the crystalline TaC–amorphous HfO2 interface, with 2 O/nm² at the interface was studied in ML-r2SCAN (remark: a learned potential made the glass; this method failed a lab check), where its effective work function equals 4.62 eV.

The (10-13) surface of ZnAlON (P3m1) was studied in ML-r2SCAN, where its ionization potential equals 5.49 eV.

CdI4Rb2 (I4/mmm) was studied in ML-r²SCAN+rVV10, where its mean electron effective mass equals 0.38 electron masses.

the Ag3Sn(100)/Ca2GeO4(101) interface was studied in ML-r²SCAN+rVV10 with HSE06 band edges (remark: this method failed a lab check), where its electron barrier equals 2.12 eV.

Within ML-r2SCAN, the MoO3(100) surface (Pm-3m) is found to have an ionization potential of 7.31 eV.

O4PdZn2 (Imma) (at 300 K) was studied in ML-r2SCAN, where its isotopically pure lattice thermal conductivity equals 17.3 W/(m K).

Within ML-r²SCAN+rVV10 with HSE06 band edges, Fd-3m TiW(110) [bcc (110)] on Fm-3m K2PtCl6(100) (remark: this method failed a lab check) is found to have an electron barrier of 0.75 eV.

the ClO3SiY(401) surface (C2/m) was studied in ML-r2SCAN, where its surface energy equals 0.71 J/m².

Co7Na4O24P6 (Cm) was studied in ML-r²SCAN+U, where its hole mass equals 12.1 m_e.

Within ML-r2SCAN, Ca2MgO6Sb (P21/c) is found to have a shear modulus of 61 GPa.

Within ML-r2SCAN, a neutral oxygen monovacancy (VO) in Ag2BiGeO5 (P-3) (O-rich) is found to have a formation energy of 1.07 eV.

MoAl5 on Si(001), with segregated O was studied in ML-r²SCAN with HSE06 band edges (remark: this method failed a lab check), where its electron barrier equals 0.44 eV.

a film of Mg2Si(110) on KF(100) was studied in ML-r²SCAN+rVV10 (remark: this method failed a lab check), where its work of separation equals 0.51 J/m².

HfTi3Mo2Sb2 (Pmm2) was studied in ML-PBEsol, where its estimated band gap equals 0.00 eV.

Na2Pt3S12Sb16Te16 (Pnma) was studied in ML-r²SCAN+rVV10, where its formation energy equals -0.30 eV per atom.

Within ML-r2SCAN, amorphous TiO2/K2O-doped SiO2 (4.1 mol% TiO2 and 3.6 mol% K2O) (remark: a learned potential made the glass) is found to have a static dielectric constant of 4.37.

Within ML-r²SCAN+rVV10, SnSr3Te (Pm-3m) is found to have an estimated band gap of 0.00 eV.

the Ge2Ir(111) surface (Pa-3) was studied in ML-r²SCAN+rVV10, where its work function equals 4.80 eV.

the junction between β-AlGaO3 and β-AlGa0.5In0.5O3 on a (010) β-AlIn0.5Ga0.5O3 substrate was studied in an ML model of a dielectric-dependent hybrid + spin-orbit coupling (remark: this method failed a lab check), where its electron barrier from the first layer into the second equals -0.95 eV.

Within ML-PBEsol, OsPt7Rh8Sc15V (R3m) is found to have a bulk modulus of 161 GPa.

a-B52Mo40Si8 was studied in ML-r2SCAN (remark: a learned potential made the glass), where its density equals 7.37 g/cm³.

Within ML-r²SCAN+rVV10 with HSE06 band edges, P63/mmc GaS(0001) on F-43m LuNiSb(100), fit 4 is found to have a valence offset (film less substrate) of -1.91 eV.

the Ga2AsSb(001)–V interface was studied in ML-r2SCAN, where its interface energy equals 0.36 J/m².

Within ML-r²SCAN+rVV10, BaY2Te4 (Cm) (remark: without LO-TO splitting) is found to have a highest zone-center phonon frequency of 179 cm⁻¹.

F2OSeTb2 (P1) was studied in ML-r2SCAN, where its bulk modulus equals 105 GPa.

the junction between Zn0.6875Mg0.3125Se0.8125Te0.1875 and AlSb0.5625As0.4375 on a (001) In0.75Ga0.25As substrate was studied in ML-HSE06 + spin-orbit coupling (remark: this method failed a lab check), where its electron barrier from the first layer into the second equals 0.37 eV.

Within ML-r2SCAN, the CoO6Pt2Zn(130) surface (Cmmm) is found to have a surface energy of 1.45 J/m².

AuGeY2 (Amm2) was studied in ML-r2SCAN, where its formation energy equals -0.98 eV per atom.

Within ML-r²SCAN+rVV10, Cmc21 Si2N2O(010) on I41/amd SrCu2O2(100) (remark: this method failed a lab check) is found to have a work of separation of 2.06 J/m².

the junction between ZnTe0.1875Se0.8125 and GaSb0.5As0.5 on a (001) Si substrate was studied in ML-HSE06 + spin-orbit coupling (remark: this method failed a lab check), where its electron barrier from the first layer into the second equals 0.04 eV.

Within ML-r²SCAN+rVV10, amorphous Sr59Ti41 oxide (remark: a learned potential made the glass) is found to have a density of 4.19 g/cm³.

amorphous P87La13 oxide was studied in ML-r²SCAN with HSE06's shift (remark: a learned potential made the glass; this method failed a lab check), where its estimated Tauc gap equals 6.96 eV.